Estimated by a model fitted to DFT

## Nb(110)/IrSi(011) interface
ML-estimated r2SCAN+rVV10 results
remark: this method has passed no lab check, and failed one on pairs that react
work of separation W_sep: 4.2 J/m²

## Pm-3m NdB6(111) on I41/amd Sn(101)
ML-estimated r2SCAN+rVV10 results
work of separation W_sep: 0.98 J/m²

## ThGe(100) (Fm-3m) deposited on CuI(100) (F-43m)
ML-estimated r2SCAN+rVV10 results
remark: this method failed a lab check: work of separation
work of separation W_sep: 1.07 J/m²

## Fm-3m PaN(100) on Fm-3m TbN(100)
ML-estimated r2SCAN+rVV10 results
remark: this method failed a lab check: work of separation
work of separation W_sep: 3.47 J/m²

## Co(0001) (P6_3/mmc) deposited on NbN(100) (Fm-3m)
ML-estimated r2SCAN+rVV10 results
work of separation W_sep: 2.93 J/m²

## RuAl(110) on Mo-ended SrMoO3(001) (cubic perovskite structure)
ML-estimated r2SCAN+rVV10 results
remark: this method has passed no lab check, and failed one on pairs that react
work of separation W_sep: 2.57 J/m²

## Ni(111) on VN(001) (rock salt structure)
ML-estimated r2SCAN+rVV10 results
remark: this method has passed no lab check, and failed one on pairs that react
work of separation W_sep: 2.84 J/m²

## Pt3Te4(0001) (R-3m) deposited on TlErS2(0001) (R-3m)
ML-estimated r2SCAN+rVV10 results
remark: this method failed a lab check: work of separation
work of separation W_sep: 0.29 J/m²

## KBiS2(10-14) (R-3m) deposited on KLuS2(10-14) (R-3m)
ML-estimated r2SCAN+rVV10 results
work of separation W_sep: 0.94 J/m²

## Ti2C(110) (Fd-3m) deposited on PdCoO2(01-12) (R-3m)
ML-estimated r2SCAN+rVV10 results
work of separation W_sep: 3.78 J/m²

## Fm-3m Ag(111) on R-3m KLaO2(0001)
ML-estimated r2SCAN+rVV10 results
remark: this method failed a lab check: work of separation
work of separation W_sep: 0.39 J/m²

## ErSb(100) (Fm-3m) deposited on MoGe2(001) (Pnma)
ML-estimated r2SCAN+rVV10 results
work of separation W_sep: 1.84 J/m²

## Pm-3m ZrIr3(111) on R-3m Bi(01-12)
ML-estimated r2SCAN+rVV10 results
work of separation W_sep: 2.56 J/m²

## Sb2Te(0001) (P-3m1) deposited on HfO2(111) (Fm-3m)
ML-estimated r2SCAN+rVV10 results
remark: this method failed a lab check: work of separation
work of separation W_sep: 0.3 J/m²

## Cu15Si4(110) (I-43d) deposited on CsICl2(11-20) (R-3m)
ML-estimated r2SCAN+rVV10 results
remark: this method failed a lab check: work of separation
work of separation W_sep: 1.36 J/m²

## CsHgF3(100) (Pm-3m) deposited on Tm2O2S(0001) (P-3m1)
ML-estimated r2SCAN+rVV10 results
work of separation W_sep: 1.13 J/m²

## R32 Ni3Se2(01-12) on C2/m As2Te3(001)
ML-estimated r2SCAN+rVV10 results
remark: this method failed a lab check: work of separation
work of separation W_sep: 0.29 J/m²

## Im-3m Ra(100) on P6222 TaGe2(10-11)
ML-estimated r2SCAN+rVV10 results
work of separation W_sep: 1.81 J/m²

## CuZn(110)/Ti-terminated Ti3SiC2(0001) interface
ML-estimated r2SCAN+rVV10 results
remark: this method has passed no lab check, and failed one on pairs that react
work of separation W_sep: 3.87 J/m²

## Au(111) (Fm-3m) deposited on ScPd3(111) (Pm-3m)
ML-estimated r2SCAN+rVV10 results
work of separation W_sep: 3.01 J/m²

## I-42d CuInTe2(001) on F-43m AlSb(100)
ML-estimated r2SCAN+rVV10 results
work of separation W_sep: 1.94 J/m²

## P63/mmc Ru(0001) on Fddd InOF(011)
ML-estimated r2SCAN+rVV10 results
remark: this method failed a lab check: work of separation
work of separation W_sep: 1.38 J/m²

## HfTe2(0001) (P-3m1) deposited on NiB(010) (Cmcm)
ML-estimated r2SCAN+rVV10 results
work of separation W_sep: 0.71 J/m²

## Pd4Se(001) (P-42_1c) deposited on LuS(100) (Fm-3m)
ML-estimated r2SCAN+rVV10 results
work of separation W_sep: 3.3 J/m²

## P63/mmc Hf(0001) on Fm-3m Cu(110)
ML-estimated r2SCAN+rVV10 results
work of separation W_sep: 3.76 J/m²

## P63/mmc Mg(0001) on P4/mmm FePt(001)
ML-estimated r2SCAN+rVV10 results
work of separation W_sep: 3.27 J/m²

## Al(110) (Fm-3m) deposited on MnTe(10-12) (P6_3/mmc)
ML-estimated r2SCAN+rVV10 results
remark: this method failed a lab check: work of separation
work of separation W_sep: 0.81 J/m²

## R-3m LaCuO2(01-12) on Pnnm FeAs2(101)
ML-estimated r2SCAN+rVV10 results
work of separation W_sep: 0.94 J/m²

## TiB(101) (Pnma) deposited on TeO2(100) (P4_12_12)
ML-estimated r2SCAN+rVV10 results
remark: this method failed a lab check: work of separation
work of separation W_sep: 6.11 J/m²

## MgB4(101) (Pnma) deposited on BaAgP(10-10) (P6_3/mmc)
ML-estimated r2SCAN+rVV10 results
work of separation W_sep: 1.27 J/m²

## Cu6Sn5(100) (C2/c) deposited on Y2Ti2O7(110) (Fd-3m)
ML-estimated r2SCAN+rVV10 results
remark: this method failed a lab check: work of separation
work of separation W_sep: 0.72 J/m²

## ZrRu(100) (Pm-3m) deposited on Na2O(110) (Fm-3m)
ML-estimated r2SCAN+rVV10 results
remark: this method failed a lab check: work of separation
work of separation W_sep: 1.97 J/m²